| Formula | Space group | Functional | DOS at the Fermi level [per eV per atom] |
|---|---|---|---|
| YNi2Ga | Pmma | ML-r2SCAN meta-GGA | 0.57 |